Surrogate-model predictions

Task: estimate the ML-r²SCAN+rVV10 result for the tetragonal CuGaTe2 (110)/orthorhombic BaSiO3 (001) interface.
Answer: work of separation 0.43 J/m^2

Q: What does ML-r²SCAN+rVV10 give for P-421m BaS3(001) on Cmcm CaSO4(010)?
A: The work of separation is 0.42 J/m^2.

Q: What does ML-r²SCAN+rVV10 give for the hexagonal TaB2 (10-11)/hexagonal Tc (0001) interface?
A: The work of separation is 4.07 J/m^2.

Q: What does ML-r²SCAN+rVV10 give for the hexagonal Ta4AlC3 (0001)/rhombohedral AgScO2 (0001) interface (remark: this method failed a lab check: work of separation)?
A: The work of separation is 2.46 J/m^2.

Q: What does ML-r²SCAN+rVV10 give for the Nb (110)–MoN (10−10) interface (remark: this method has passed no lab check, and failed one on pairs that react)?
A: The work of separation is 4.16 J/m^2.

Q: What does ML-r²SCAN+rVV10 give for I4/mmm NbPd3(001) on I4/mmm Sr3Ti2O7(001) (remark: this method failed a lab check: work of separation)?
A: The work of separation is 2.63 J/m^2.

Task: estimate the ML-r²SCAN+rVV10 result for the rhombohedral RbLuS2 (0001)/orthorhombic Cs2Se3 (110) interface.
Answer: work of separation 0.4 J/m^2

Task: estimate the ML-r²SCAN+rVV10 result for the cubic V3Sn (100)/tetragonal Co2B (110) interface.
Answer: work of separation 4.96 J/m^2

Task: estimate the ML-r²SCAN+rVV10 result for C2/m Ta2Te3(20-1) on Fm-3m Al(100).
Answer: work of separation 0.48 J/m^2

Q: What does ML-r²SCAN+rVV10 give for the hexagonal Hf (0001)/bcc Na (110) interface?
A: The work of separation is 1.28 J/m^2.

Task: estimate the ML-r²SCAN+rVV10 result for the rhombohedral GaF3 (10-14)/orthorhombic Ag2BaSnSe4 (001) interface.
Answer: work of separation 0.96 J/m^2

Q: What does ML-r²SCAN+rVV10 give for Fm-3m Co(100) on Pm-3m Ca3SnO(110) (remark: this method failed a lab check: work of separation)?
A: The work of separation is 1.71 J/m^2.

Q: What does ML-r²SCAN+rVV10 give for the hexagonal Co (10-10)/PbFCl-type NdOCl (001) interface (remark: this method failed a lab check: work of separation)?
A: The work of separation is 0.6 J/m^2.

Task: estimate the ML-r²SCAN+rVV10 result for the trigonal Co2AlSi2 (0001)/monoclinic As2Te3 (100) interface (remark: this method failed a lab check: work of separation).
Answer: work of separation 0.58 J/m^2

Task: estimate the ML-r²SCAN+rVV10 result for the cubic ScS (100)/orthorhombic YSi (010) interface.
Answer: work of separation 1.47 J/m^2

Task: estimate the ML-r²SCAN+rVV10 result for P43212 Cu2S(101) on P4mm PbTiO3(100).
Answer: work of separation 0.58 J/m^2

Task: estimate the ML-r²SCAN+rVV10 result for the hexagonal Hf2S (0001)/cubic TbHg (100) interface.
Answer: work of separation 3.23 J/m^2

Q: What does ML-r²SCAN+rVV10 give for the trigonal Ag2F (01-11)/cubic Mg2Ge (110) interface (remark: this method failed a lab check: work of separation)?
A: The work of separation is 2.43 J/m^2.

Q: What does ML-r²SCAN+rVV10 give for the cubic LaPd3 (110)/hexagonal ZnS (10-10) interface (remark: this method failed a lab check: work of separation)?
A: The work of separation is 1.52 J/m^2.

Q: What does ML-r²SCAN+rVV10 give for P63/mmc Cd(10-10) on Pm-3m AuZn(110)?
A: The work of separation is 1.66 J/m^2.

Q: What does ML-r²SCAN+rVV10 give for the cubic TaC (100)/hexagonal TaSi2 (10-10) interface?
A: The work of separation is 2.72 J/m^2.

Q: What does ML-r²SCAN+rVV10 give for the tetragonal Mo3B2 (110)/rutile RuO2 (100) interface?
A: The work of separation is 4.39 J/m^2.

Task: estimate the ML-r²SCAN+rVV10 result for the rhombohedral ZnPtF6 (01-12)/cubic BAs (110) interface.
Answer: work of separation 1.06 J/m^2

Task: estimate the ML-r²SCAN+rVV10 result for the cubic CeO2 (111)/trigonal AgScSe2 (10-10) interface.
Answer: work of separation 1.19 J/m^2